Estimates for ideal, clean interfaces

Within surrogate r²SCAN+rVV10, tetragonal CuAu(001) on orthorhombic K₂PtS₂(001) (remark: this method failed a lab check: work of separation) is found to have an interfacial work of separation of 0.5 J m-2.
Within surrogate r²SCAN+rVV10, tetragonal MoO₂(100) on hexagonal Pd₂Si(11-21) is found to have an interfacial work of separation of 1.5 J m-2.
cubic MgPd(111) on hexagonal WSe₂(0001) was studied in surrogate r²SCAN+rVV10 (remark: this method failed a lab check: work of separation), where its interfacial work of separation equals 0.9 J m-2.
Within surrogate r²SCAN+rVV10, L12 ScRh₃(100) on tetragonal Cu₂HgGeS₄(001) (remark: this method failed a lab check: work of separation) is found to have an interfacial work of separation of 2.7 J m-2.
cubic LaNi₂(111) on cubic CdF₂(111) was studied in surrogate r²SCAN+rVV10 (remark: this method failed a lab check: work of separation), where its interfacial work of separation equals 1.8 J m-2.
Within surrogate r²SCAN+rVV10, tetragonal CuAu(101) on tetragonal Pd₄S(100) is found to have an interfacial work of separation of 2.9 J m-2.
Within surrogate r²SCAN+rVV10, P6/mmm LaGa2(0001) on Fm-3m Ag(111) is found to have an interfacial work of separation of 2 J m-2.
Within surrogate r²SCAN+rVV10, orthorhombic Pd₇Se₄(100) on B2 YAg(110) is found to have an interfacial work of separation of 3.2 J m-2.